Machine-learning estimates, not calculations

Crystal; Space group; System; Theory; Remark; Result
monoclinic HfZrO4; Pc, No. 7; Zn–B defect pair (Zn_Hf–B_Hf), ordered alloy; surrogate HSE06; shallow levels aren't counted; transition level above valence band (+1/0) 0.96 eV
rhombohedral perovskite LaAlO3; -; Sr–Nb defect pair (Sr_La–Nb_Al); estimated HSE06; shallow levels aren't counted; transition level above valence band (+1/0) 3.9 eV
monoclinic InGaZnO4; P2/m, No. 10; Fe–Ag defect pair (Fe_i–Ag_In), ordered alloy; ML-predicted HSE06; -; binding energy (positive if they attract) (Ag_In(-1) + Fe_i(+2) → Ag_In–Fe_i(+1)) 2.6 eV
CuAu-type InGaAs2; -; Sr–Ge defect pair (Sr_In–Ge_Ga), ordered alloy; estimated HSE06; -; binding energy (positive if they attract) (Ge_Ga(+1) + Sr_In(-1) → Ge_Ga–Sr_In(0)) 0.28 eV
orthorhombic YF3; -; La interstitial migration, charge state +3; ML-estimated r2SCAN; -; migration barrier 1.96 eV
ZrSiO4; I41/amd; Zn migration by the interstitial mechanism, zircon-type, charge +2; estimated r2SCAN; -; migration barrier 0.08 eV
wurtzite GaN; P63mc, No. 186; Li–Cr defect pair (Li_i–Cr_i); surrogate HSE06; -; binding energy (positive if they attract) (Cr_i(0) + Li_i(+1) → Cr_i–Li_i(+1)) 0.43 eV
bixbyite Y2O3; -; diffusion of Y-site W via Y vacancies, charge state -2; estimated HSE06; -; migration barrier 3.33 eV
monoclinic ZrO2; -; diffusion of O-site Te via O vacancies, charge state 0; surrogate r2SCAN; -; migration barrier 3.04 eV
alpha-Al2O3; R-3c; Fe on Al's site next to interstitial Be; ML-predicted HSE06; -; binding energy (positive if they attract) (Fe_Al(+1) + Be_i(+2) → Fe_Al–Be_i(+3)) -0.68 eV
zinc-blende InP; F-43m; N on P's site next to interstitial F; ML-predicted HSE06; shallow levels aren't counted; transition level above valence band (+1/-1) 0.46 eV
bromellite (BeO); -; Nb–C defect pair (Nb_Be–C_Be); estimated HSE06; shallow levels aren't counted; transition level above valence band (+1/0) 6.23 eV